Estimates, from a fitted model

ML-estimated mean atomic volume [Å³]:
Mg(P2Ru3)2 is 13.50
orthorhombic H6C6SIBAu3 (Pna21) is 15.10
Na2WH2O3F4 is 12.40
PrFe4Li3O12 is 9.74
Ce4RuGa is 26.7
TiO0.2H1.8 is 7.55
Na2Ti3Br8 is 27.0
Ga2FeB2O6F2 is 10.44
Zr(CuP)2 is 15.40
FeCuF6 is 12.38
CsTbCdS3 is 28.2
Y3InO is 21.7
orthorhombic Li2Al2GeO6 (Fdd2) is 10.79
Sr3Eu4Ge3Te3O8 is 20.8
NaSr4B3CN7 is 14.81
Sc2(HAsO3)3 is 13.18
Rb5GeH9 is 19.70
Pb2YMoO6 is 14.85
Ge10TeBr4N4O2 is 22.6
Gd3Cu is 28.1
Li2SiPd is 13.13
CaZrNiAs2O9 is 12.84
Ba5Cd2Bi4O2 is 31.6
Rb2V4Pd3O14 is 15.70